Surrogate-model predictions

Pb (111) on α-cristobalite-type SiO2 (101); ML-estimated r2SCAN+rVV10 (remark: this method failed a lab check: a work of adhesion's change between two substrates); work of separation 0.2 J/m²
hexagonal Mn5Ge3 (10-10)/hexagonal CdS (11-20) stack; ML-estimated r2SCAN+rVV10 (remark: this method failed a lab check: work of separation); work of separation 1 J/m²
hexagonal K3Sb (0001)/orthorhombic Rb2PtS2 (011) stack; ML-estimated r2SCAN+rVV10; work of separation 0.4 J/m²
I4/mmm ZrH2(101) on I-42d MgGeP2(100); ML-estimated r2SCAN+rVV10 (remark: this method failed a lab check: work of separation); work of separation 1.9 J/m²
bcc Mo (100)/cubic Rb2Se (110) stack; ML-estimated r2SCAN+rVV10 (remark: this method failed a lab check: work of separation); work of separation 1 J/m²
Cu (111) on Al-terminated Ti2AlC (0001); ML-estimated r2SCAN+rVV10 (remark: this method has passed no lab check, and failed one on pairs that react); work of separation 3.2 J/m²
Im-3m Na(110) on Fm-3m Ir(111); ML-estimated r2SCAN+rVV10; work of separation 1.9 J/m²
orthorhombic IrSi (011)/tetragonal MoSi2 (101) stack; ML-estimated r2SCAN+rVV10; work of separation 3 J/m²
hexagonal Hf (10-10)/orthorhombic ZnGeN2 (100) stack; ML-estimated r2SCAN+rVV10 (remark: this method failed a lab check: work of separation); work of separation 4.2 J/m²
hexagonal Ti (0001)/tetragonal Ni2B (101) stack; ML-estimated r2SCAN+rVV10; work of separation 5.3 J/m²
kagome CoSn (20-21)/orthorhombic Ag3Sn (100) stack; ML-estimated r2SCAN+rVV10; work of separation 1.8 J/m²
hexagonal ZnS (10-10)/cubic Xe (111) stack; ML-estimated r2SCAN+rVV10; work of separation 0.2 J/m²
orthorhombic PdSi (011)/monoclinic LaNbO4 (010) stack; ML-estimated r2SCAN+rVV10 (remark: this method failed a lab check: work of separation); work of separation 1 J/m²
monoclinic CuAl (11-2)/cubic CaSe (100) stack; ML-estimated r2SCAN+rVV10 (remark: this method failed a lab check: work of separation); work of separation 0.8 J/m²
cubic SrHg (100)/cubic Cu3NbSe4 (100) stack; ML-estimated r2SCAN+rVV10 (remark: this method failed a lab check: work of separation); work of separation 1.7 J/m²
tetragonal BiOBr (001)/X1-La2SiO5 (10-1) stack; ML-estimated r2SCAN+rVV10; work of separation 0.3 J/m²